Compound, Space group, Case, Theory, Result
RbGdW2O8, P-3m1, -, ML-DFT (r2SCAN), Curie Weiss temperature 5 K
Hf4GaAuC2, P-6m2, -, ML-DFT (r2SCAN), states at Fermi level with spin-orbit coupling 0.512 per eV per atom
Ta5GaMn4, P4/mmm, -, ML-DFT (r2SCAN), highest plasma frequency 3.30 eV
Fe2PSe4S, P2_1, 300 K, ML-r2SCAN+rVV10, lattice thermal conductivity (c) 1.45 W/(m K)
MgPt2In, P4/mmm, -, ML-DFT (r2SCAN), elastic constant (C33) 203 GPa
Cu7O4(PtO4)2(SO4)2, P-1, -, ML-DFT (r2SCAN), spin polarisation of current -62 %
Pt5Rh3, Cmmm, -, ML-DFT (r2SCAN), interband ε2 (2 eV) 25.1
Ti40V4BiO, P-3m1, -, ML-DFT (r2SCAN), elastic constant (C44) 45.2 GPa
CaGd2Fe3O9, P-3c1, -, ML-r2SCAN+U, highest plasma frequency 1.71 eV
Tl2AgCuCl6, I4/mmm, -, ML-r2SCAN+U+rVV10, spin polarisation at Fermi level 20 %
Ca3In2O6, I4/mmm, -, ML-DFT (r2SCAN), predicted least direct gap 2.22 eV
Hf4MoIr3, Im-3m, -, ML-DFT (r2SCAN), least unscreened plasma energy over polarisations 3.96 eV